Every entry in this file is a machine-learned estimate of what the listed functional would return, not a calculated or measured result. Some random noise has been added.

With the estimated HSE06 functional, the pairwise binding energy for bulk 2H-WS2 with substitutional Si on the W site sitting right next to O on the S sublattice (remark: all defects neutral) works out to 0.0 eV.
For a system consisting of a film of Re(0001) on Ta-ended Ta2B(001) (CuAl2 structure) with H at an areal density of 9.0 nm^-2 at the interface (remark: this method has passed no lab check, and failed one on pairs that react), the estimated r2SCAN+rVV10 relaxed work of separation is about 4.4 J/m2.
Here the pair binding energy (neutral charge states, negative if unbound) for a defect pair in α-Al2O3 with one Cl atom in place of a host O atom next to one Au atom in an interstitial position is given by estimated HSE06 as about 2.7 eV.
The relaxed separation energy per unit area that estimated r2SCAN assigns to the Ag(111)-on-Hf-ended aluminium diboride-type HfB2(0001) interface carrying 3.4 atoms/nm² of F (remark: not checked against measurements) is 2.02 J/m².
The binding energy (cost of moving the two defects far apart, all species neutral) for a complex of the Ge_Be substitutional defect and a single As atom replacing O at nearest-neighbour separation in wurtzite BeO, according to estimated HSE06, is 5.66 eV.
What does estimated r2SCAN give for the dopant segregation energy (best interface site relative to the semiconductor interior, negative if the interface is preferred) of VSi2 on Ge(111) with one Al atom in place of a host Ge atom at the interface (remark: an idealized interface)? -0.4 eV.
Estimated relaxed separation energy per unit area for Nb(110) on Pb-ended tetragonal perovskite-type PbTiO3(100) with an amount of Zr equivalent to 0.78 ML between them (remark: this method failed a lab check: a work of adhesion's change between two substrates) (estimated r2SCAN+rVV10): 2.8 J/m2.
The neutral-pair binding energy (positive when the pair is more stable than its separate neutral parts) for SiGe containing a single Pd interstitial and substitutional W on the Ge site as nearest neighbours, according to estimated HSE06, is 1.6 eV.
The defect-pair binding energy that estimated HSE06 assigns to Hf occupying one Ge site with Na occupying one Ge site as its nearest neighbour in germanium (remark: all defects neutral) is 2.4 eV.
For a system consisting of an extra Na atom between lattice sites directly beside one Nb atom in an interstitial position in silicon, the estimated HSE06 defect binding energy (pair and separate parts all uncharged, positive means bound) is 0.99 eV.
